Predictions of a model fitted to DFT:

Within ML-r²SCAN, Mg2Ti3Co17Au6 (P-1) is found to have a bulk modulus of 154 GPa.
a crystalline OsW gate on amorphous Al$_{2}$O$_{3}$, interfacial oxygen 7 nm⁻² was studied in ML-r²SCAN (remark: a learned potential made the glass; this method failed a lab check), where its effective work function equals 5.46 eV.
Ti4CuSi6Pt3C5 (P1) was studied in ML-r²SCAN, where its plasma frequency equals 2.71 eV.
Rh$_{3}$Zn$_{3}$Sb (rhodium zinc antimonide) (#166) was studied in ML-r²SCAN (remark: without LO-TO splitting), where its highest zone-center phonon equals 241 cm-1.
Within ML-r²SCAN, the Gd-Tl compound GdTl (#123) is found to have a shear modulus of 24.2 GPa.
Within ML-HSE06 with spin–orbit coupling, the CdSSe (68.75% Se)/Zn$_{0.6875}$Cd$_{0.3125}$Se$_{0.25}$Te$_{0.75}$ interface, strained to InAs (110) (remark: this method failed a lab check) is found to have a hole barrier from the first layer into the second of -0.79 eV.
a MgLa contact on F-terminated diamond(111) was studied in ML-r²SCAN, where its interface energy equals -5.74 J/m².
melt-quenched amorphous Co$_{0.72}$P$_{0.21}$Si$_{0.07}$ was studied in ML-r²SCAN (remark: a learned potential made the glass), where its density equals 7.77 g/cm³.
tetragonal Ag2FeTiSe4 (I-4) was studied in ML-r²SCAN, where its formation energy equals -0.56 eV/atom.
an amorphous N$_{0.6}$Ti$_{0.4}$O$_{1.7}$/GaN stack was studied in ML-r²SCAN with hybrid band edges (remark: a learned potential made the glass; this method failed a lab check), where its electron barrier equals 1.09 eV.
BaHf0.75Ti0.25O3/BaSnO3 on CaHfO3(001) was studied in an ML model of a dielectric-dependent hybrid with spin–orbit coupling (remark: this method failed a lab check), where its hole barrier from the first layer into the second equals 0.39 eV.
The (1 0 6) facet of BaFe$_{2}$Ge$_{2}$ (barium iron germanide) (#129) was studied in ML-r²SCAN, where its work function equals 3.27 eV.